Estimated by a model fitted to DFT

crystal; theory; remark; result
TaSb2(20-1) grown on ErMg(110); ML-r2SCAN+rVV10; -; work of separation per unit area 2.25 J/m²
In(101) coating on GeO2(100) (rutile structure); ML-r2SCAN+rVV10; this method failed a lab check: a work of adhesion's change between two substrates; interface separation energy 0.52 J/m²
Ni3Si(110) grown on tetragonal MoO2(101); ML-r2SCAN+rVV10; -; work of separation per unit area 2.75 J/m²
Nb3Si2(100) grown on MgCN2(01-12); ML-r2SCAN+rVV10; this method failed a lab check: work of separation; work of separation per unit area 1.28 J/m²
Fm-3m Al(110) on P63/mmc AgAlO2(10-10); ML-r2SCAN+rVV10; this method failed a lab check: work of separation; work of separation per unit area 2.13 J/m²
Al(100) grown on GeS(100); ML-r2SCAN+rVV10; this method failed a lab check: work of separation; work of separation per unit area 0.57 J/m²
YPt3(100) grown on Th(100); ML-r2SCAN+rVV10; -; work of separation per unit area 4.64 J/m²
W(110) on GeO2(101) (rutile structure); ML-r2SCAN+rVV10; this method failed a lab check: a work of adhesion's change between two substrates; interface separation energy 3.18 J/m²
Sn(100) grown on Sb2S3(100); ML-r2SCAN+rVV10; this method failed a lab check: work of separation; work of separation per unit area 0.35 J/m²
YCo5(11-21) grown on Ti3AlC2(0001); ML-r2SCAN+rVV10; -; work of separation per unit area 4.38 J/m²
Pb(100) grown on InNbO4(010); ML-r2SCAN+rVV10; this method failed a lab check: work of separation; work of separation per unit area 0.62 J/m²
BiSe2(100) grown on LaOF(100); ML-r2SCAN+rVV10; -; work of separation per unit area 0.7 J/m²
F-43m VFeSb(110) on I-42d CuGaSe2(110); ML-r2SCAN+rVV10; -; work of separation per unit area 2.06 J/m²
Ru2B3(10-12) grown on RhTe(10-11); ML-r2SCAN+rVV10; -; work of separation per unit area 3.34 J/m²
ZrRh3(111) grown on Na3P(0001); ML-r2SCAN+rVV10; this method failed a lab check: work of separation; work of separation per unit area 1.49 J/m²
Cmcm VB(010) on Fm-3m TiN(100); ML-r2SCAN+rVV10; -; work of separation per unit area 5.95 J/m²
P63/mmc Zr(0001) on Im-3m Li(111); ML-r2SCAN+rVV10; -; work of separation per unit area 1.78 J/m²
P63/mmc Ti2AlC(0001) on P6/mmm YSi2(11-20); ML-r2SCAN+rVV10; -; work of separation per unit area 3.21 J/m²
Nb(110) coating on TaC(110) (rock salt structure); ML-r2SCAN+rVV10; this method has passed no lab check, and failed one on pairs that react; interface separation energy 5.27 J/m²
Cu(001) on NbN(110) (rock salt structure); ML-r2SCAN+rVV10; this method has passed no lab check, and failed one on pairs that react; interface separation energy 2.97 J/m²
ScPtSb(110) grown on LiBr(110); ML-r2SCAN+rVV10; -; work of separation per unit area 0.45 J/m²
Nb4O5(101) grown on RbH(100); ML-r2SCAN+rVV10; this method failed a lab check: work of separation; work of separation per unit area 1.15 J/m²
Pmmn Cu3Sn(001) on I4/mmm Rb2HgO2(001); ML-r2SCAN+rVV10; this method failed a lab check: work of separation; work of separation per unit area 0.36 J/m²
I41md TaP(001) on P63/mmc Ho(10-10); ML-r2SCAN+rVV10; -; work of separation per unit area 3.87 J/m²
I41/amd Mo2N(001) on P4/mbm Nb3B2(110); ML-r2SCAN+rVV10; -; work of separation per unit area 4.36 J/m²
Ba3SnO(100) grown on NdGa2(10-11); ML-r2SCAN+rVV10; -; work of separation per unit area 1.47 J/m²
V3Si(110) grown on PdCoO2(0001); ML-r2SCAN+rVV10; -; work of separation per unit area 5.64 J/m²
P4/mmm CoPt(101) on Pna21 CdP2(100); ML-r2SCAN+rVV10; this method failed a lab check: work of separation; work of separation per unit area 1.66 J/m²
VTc(110) grown on Co2B(110); ML-r2SCAN+rVV10; -; work of separation per unit area 5.31 J/m²
Ti3AlC(110) grown on FeAl6(001); ML-r2SCAN+rVV10; -; work of separation per unit area 3.91 J/m²
Mo2GaC(0001) grown on Nd2O2Te(103); ML-r2SCAN+rVV10; this method failed a lab check: work of separation; work of separation per unit area 2.02 J/m²
RhTe(10-10) grown on Pt2Si3(10-10); ML-r2SCAN+rVV10; -; work of separation per unit area 1.34 J/m²